ML estimates for materials that may not exist (not first-principles results)

* Ta4B2Ir9Rh3 (C2): ML-r²SCAN mean sound speed 3.20 km/s